Neural-network predictions for materials that may not exist (not first-principles results).

According to ML-r2SCAN+D4, the orthorhombic SeCl$_{2}$(0 0 1) surface [P2$_{1}$2$_{1}$2$_{1}$, no. 19] has an ionization energy of 6.50 eV.
At the ML-r2SCAN level, a neutral Mg vacancy in MgMnHfSe4 [Imma] (Mg-rich) shows a ΔE$_{f}$ of 3.74 eV.